Crystal & Space group & System & Functional & Result \\
\hline
Cu4 La5 Pd6 Sn1 Zr1 & C2/m & - & ML-DFT-r2SCAN & stiffness coefficient c12 72 GPa \\
(0001)-oriented Al2 S3 surface & R-3c & from the bulk band edges & ML-DFT-r2SCAN & EA 4.6 eV \\
Ag3 Al1 Se4 Sr4 Te9 Y4 & Pmn2_1 & - & ML-r²SCAN+rVV10 & electron effective mass m_e* along the c direction 1.0 m0 \\
Mg3W2O9 & P-1 & - & ML-DFT-r2SCAN & phonon contribution to the Helmholtz free energy (T = 100 K) 73 meV atom⁻¹ \\